Estimates, from a fitted model

For each compound: ML-estimated atomic volume [Å³/atom]; ML-estimated enthalpy of formation [eV atom⁻¹]; ML-estimated bulk modulus [GPa]; ML-estimated Debye temperature [K]
Tl2Cr2Mn2TeO10, 13.4 -1.77 95 328
K₃CrB₂O₆, 13.4 -2.43 59 419
Rb2AgBi(IBr2)2, 37 -1.12 21.1 131
Ti0.98Ta0.02B2, 8.6 -1.10 252 1180
B₂NiSi, 9.2 -0.21 200 698
B₃Fe₄NaO₉, 10.3 -2.07 114 510
Sm2Rh3Ni9As7, 14.4 -0.63 151 321
V₂NiSe₂O₁₀, 12.1 -1.61 62 425